# Properties predicted by machine learning for real and hypothetical materials

hexagonal GaHf₄Br₃ in P6₃/mmc, No. 194, neutral Vac_Br, Br-rich
functional: ML-r²SCAN
defect formation energy: 2.9 eV

Si0.9375Ge0.03125Sn0.03125/Al0.75Ga0.25As on Ge(110)
functional: ML-HSE06 + spin-orbit coupling
remark: this method failed a lab check
hole barrier from the first layer into the second: 0.4 eV

monoclinic AgInSeS in Cc, No. 9, Pd_Ag, in the growth regime where the defect forms most readily
functional: ML-r2SCAN+rVV10 with HSE06 band edges
remark: further charges may be stable
formation energy with Fermi level in mid gap: 1.1 eV

monoclinic In₆Zn₅ in C2/m, No. 12
functional: ML-r²SCAN
energy of formation: 0.1 eV per atom

cubic Ti₆CrTe in Pm3̄, No. 200
functional: ML-HSE
predicted band gap: 0.0 eV

interface of β-Al₁.₂₅In₀.₅Ga₀.₂₅O₃ with β-Al₀.₂₅In₀.₂₅Ga₁.₅O₃ on a (010) β-In₀.₂₅Ga₁.₇₅O₃ substrate
functional: an ML model of a dielectric-dependent hybrid + spin-orbit coupling
remark: this method failed a lab check
hole barrier from the first layer into the second: -0.2 eV

Sb2S3 in Pnma, neutral Sb vacancy, Sb-rich
functional: ML-r2SCAN+rVV10
defect formation energy: 2.4 eV

tetragonal Ba₄Al₂Te₇O₂₁ in I422, No. 97, at T = 300 K
functional: ML-r²SCAN
isotopically pure lattice thermal conductivity: 1.1 W/(m K)

orthorhombic BaCaHgP₂(130) in Cmc2₁, No. 36
functional: ML-r2SCAN+rVV10
ionization potential: 3.3 eV

cubic copper niobium sulfide (100)/orthorhombic indium(I) iodide (010) heterojunction
functional: ML-r2SCAN+rVV10 with HSE06 band edges
valence offset (film less substrate): -1.0 eV

a-ZrO₂ with an AlLu metal gate, interfacial oxygen 4.5 nm⁻²
functional: ML-r²SCAN
remark: a learned potential made the glass
unrelaxed work of separation: 4.1 J/m²

TaSe₄Cl bilayer
functional: ML-r2SCAN+rVV10
remark: this method failed a lab check
work of separation: 0.28 J/m²

tetragonal aluminium sulphide in I4₁/amd, No. 141, I_S, in the growth regime where the defect forms most readily
functional: ML-r2SCAN with HSE06 band edges
remark: further charges may be stable
formation energy with Fermi level in mid gap: 0.9 eV

Bi2Cu2Hg in P4/mbm, (201) surface
functional: an ML model of the study of adsorption in HSE06+D4 (starting from r2SCAN's structures)
adsorption energy of H by HSE06+D4: 0.1 eV

MnFe3Pd12 in P4/mmm
functional: ML-r²SCAN
energy of formation: -0.2 eV per atom

tetragonal Zn₄Hg₂TeSeS₄ in P4₂/mmc, No. 131
functional: ML-r2SCAN and r2SCAN+rVV10
static permittivity: 13

a-Te₀.₅₈Ge₀.₂₇Se₀.₁₁Sb₀.₀₄
functional: an ML model of a learned potential
density: 5.2 g/cm³

amorphous In38Zn36Ni26 oxide
functional: ML-r²SCAN
remark: a learned potential made the glass
static dielectric constant: 14

hexagonal cobalt (0001)/monoclinic Bi₂Se₃O₁₀ (100) contact
functional: ML-r2SCAN+rVV10 with HSE06 band edges
remark: this method failed a lab check
electron barrier: 1.6 eV

cubic lead monotelluride in Fm3̄m, No. 225, Tl_Pb
functional: ML-r2SCAN+rVV10 with HSE06 band edges
remark: further charges may be stable
transition level above valence band (0/-1): 0.0 eV

interface of Ge₀.₅₆₂₅Si₀.₄₃₇₅ with Ge₀.₅Si₀.₅ on a (001) Si₀.₇₅Ge₀.₂₅ substrate
functional: ML-HSE06 + spin-orbit coupling
remark: this method failed a lab check
hole barrier from the first layer into the second: 0.1 eV

HfPd₃ contact on 4H-SiC (0001̄)
functional: ML-r²SCAN
interface energy: 1.6 J/m²

TiCu3Al in Cmcm, neutral Cu vacancy, Cu-rich
functional: ML-r²SCAN
defect formation energy: 1.1 eV

a-Hf₀.₇₈Al₀.₁₇Zr₀.₀₅Ox
functional: ML-r2SCAN+rVV10
remark: a learned potential made the glass
density: 8.5 g/cm³